Estimated by a model fitted to DFT

ML-r2SCAN+rVV10 predicts that cubic NiAl (110) with a D03 Fe₃Si (100) overlayer has a work of separation per unit area of 3.47 J/m^2. ML-r2SCAN+rVV10 gives Ca(111) on Mo-ended Mo3Si(110) (A15 structure) (remark: this method has passed no lab check, and failed one on pairs that react) an interface separation energy of 2.34 J/m^2.